# ML estimates for real and hypothetical materials (not first-principles results)

Compound  Space group  Functional  Result
Be2SiO4 (beryllium orthosilicate)  No. 82  ML-r2SCAN, quasi-harmonic to first order  αV/3 at room temperature (r2SCAN) 4 10⁻⁶/K
Ba2NiRuTe6  No. 97  ML-r2SCAN, quasi-harmonic to first order  αV/3 at room temperature (r2SCAN) 17 10⁻⁶/K
LiCu3N  Pm-3m  ML-r2SCAN  orientation-averaged linear expansion coefficient α(300 K) 15 10⁻⁶/K
TaTi3ZnGaC2  No. 187  ML-r2SCAN  orientation-averaged linear expansion coefficient α(300 K) 8 10⁻⁶/K
Ac3Tb4SnHgS4  Pc  ML-r2SCAN, quasi-harmonic to first order  αV/3 at room temperature (r2SCAN) 11 10⁻⁶/K
Hf2Ta2Pb2C3  No. 166  ML-r2SCAN, quasi-harmonic to first order  αV/3 at room temperature (r2SCAN) 8 10⁻⁶/K
B12O15P2  R32  ML-r2SCAN, quasi-harmonic to first order  αV/3 at room temperature (r2SCAN) 9 10⁻⁶/K
CdAu3Al5  No. 44  ML-r2SCAN, quasi-harmonic to first order  αV/3 at room temperature (r2SCAN) 11 10⁻⁶/K
LaCoTeO6  No. 163  ML-r2SCAN+U  orientation-averaged linear expansion coefficient α(300 K) 4 10⁻⁶/K
ZrAlPt4Au2  P21  ML-r2SCAN  orientation-averaged linear expansion coefficient α(300 K) 11 10⁻⁶/K
BeGa2O4  No. 148  ML-r2SCAN, quasi-harmonic to first order  αV/3 at room temperature (r2SCAN) 2 10⁻⁶/K
Bi6WO12  No. 148  ML-r2SCAN+rVV10, quasi-harmonic to first order  αV/3 at room temperature (r2SCAN) 8 10⁻⁶/K